Machine-learning estimates, not calculations

BaNb4O6(001) (P4/mmm) on Ba2CaWO6(001) (I4/m)
functional: ML-r2SCAN+rVV10
remark: this method failed a lab check: work of separation
work of separation: 2.66 J/m²

CoSi2(111) (Fm-3m) on GaN(110) (F-43m)
functional: ML-r2SCAN+rVV10
remark: this method failed a lab check: work of separation
work of separation: 2.64 J/m²

V3S(110) (I-42m) on Nb4N5(001) (I4/m)
functional: ML-r2SCAN+rVV10
work of separation: 2.44 J/m²

PdCoO2(01-12) (R-3m) on NiSi2(111) (Fm-3m)
functional: ML-r2SCAN+rVV10
work of separation: 2.17 J/m²

Fm-3m HfN(100) on P63/mmc RhTe(10-11)
functional: ML-r2SCAN+rVV10
work of separation: 2.52 J/m²

SrTl(100) (Pm-3m) on Al2O3(100) (C2/m)
functional: ML-r2SCAN+rVV10
remark: this method failed a lab check: work of separation
work of separation: 0.6 J/m²

In(110) (I4/mmm) on SrY2O4(001) (Pnma)
functional: ML-r2SCAN+rVV10
remark: this method failed a lab check: work of separation
work of separation: 0.92 J/m²

K2MgH4(001) (I4/mmm) on NaInS2(10-14) (R-3m)
functional: ML-r2SCAN+rVV10
work of separation: 0.53 J/m²

film of Hf(0001) on TiO2-terminated SrTiO3(001)
functional: ML-r2SCAN+rVV10
remark: this method failed a lab check: a work of adhesion's change between two substrates
work of separation: 2.84 J/m²

Fm-3m SrSe(100) on P63/mmc GaS(0001)
functional: ML-r2SCAN+rVV10
work of separation: 0.27 J/m²

Cu2MgSiS4(010) (Pmn21) on BaSe3(100) (P-421m)
functional: ML-r2SCAN+rVV10
work of separation: 0.42 J/m²

Pd3Sn(100) (Pm-3m) on Mo2N(001) (I41/amd)
functional: ML-r2SCAN+rVV10
work of separation: 3.45 J/m²

P4/mbm Nb3B2(100) on P42/mnm GeO2(100)
functional: ML-r2SCAN+rVV10
remark: this method failed a lab check: work of separation
work of separation: 2.89 J/m²

TiAl(110) (P4/mmm) on Te2SO7(010) (Pmn21)
functional: ML-r2SCAN+rVV10
remark: this method failed a lab check: work of separation
work of separation: 0.84 J/m²

P4/mcc NbTe4(100) on Fm-3m LaBi(100)
functional: ML-r2SCAN+rVV10
work of separation: 0.72 J/m²

SrTe(100) (Fm-3m) on CaF2(111) (Fm-3m)
functional: ML-r2SCAN+rVV10
work of separation: 0.4 J/m²

TmAu(100) (Pm-3m) on FeSn(10-10) (P6/mmm)
functional: ML-r2SCAN+rVV10
work of separation: 2.85 J/m²

YB12(100) (Fm-3m) on Sr4P2O(001) (I4/mmm)
functional: ML-r2SCAN+rVV10
remark: this method failed a lab check: work of separation
work of separation: 1.23 J/m²

CoPt(001) (P4/mmm) on InTe(111) (Fm-3m)
functional: ML-r2SCAN+rVV10
work of separation: 2.5 J/m²

Pm-3m VIr3(100) on Pm-3n Nb3Au(100)
functional: ML-r2SCAN+rVV10
work of separation: 5.73 J/m²

P21/m TaSe3(001) on P21/m ZrS3(001)
functional: ML-r2SCAN+rVV10
remark: this method failed a lab check: work of separation
work of separation: 0.25 J/m²

Fd-3m HfMo2(111) on Pnma SnSe(100)
functional: ML-r2SCAN+rVV10
remark: this method failed a lab check: work of separation
work of separation: 2.96 J/m²

LaGa2(0001) (P6/mmm) on TbZn(100) (Pm-3m)
functional: ML-r2SCAN+rVV10
work of separation: 2.71 J/m²

Fd-3m LuIr2(111) on P212121 Ag2GeO3(010)
functional: ML-r2SCAN+rVV10
remark: this method failed a lab check: work of separation
work of separation: 3.75 J/m²

HgF2(111) (Fm-3m) on AgCd2GaS4(010) (Pmn21)
functional: ML-r2SCAN+rVV10
work of separation: 1.13 J/m²

TmAu(110) (Pm-3m) on PtGe(001) (Pnma)
functional: ML-r2SCAN+rVV10
work of separation: 2.74 J/m²

Pt(100) (Fm-3m) on V(110) (Im-3m)
functional: ML-r2SCAN+rVV10
work of separation: 6.39 J/m²

Ir(110) (Fm-3m) on VIr3(111) (Pm-3m)
functional: ML-r2SCAN+rVV10
work of separation: 5.3 J/m²

PdSb2(110) (Pa-3) on CoSi2(111) (Fm-3m)
functional: ML-r2SCAN+rVV10
work of separation: 1.92 J/m²

WSi2(001) (I4/mmm) on Ni2Si(001) (Pnma)
functional: ML-r2SCAN+rVV10
work of separation: 3.79 J/m²

I41/amd Mo2N(001) on Pm-3m AuZn(110)
functional: ML-r2SCAN+rVV10
work of separation: 2.67 J/m²

Pm-3m BaNbO3(100) on P6/mmm TaB2(10-12)
functional: ML-r2SCAN+rVV10
work of separation: 2.76 J/m²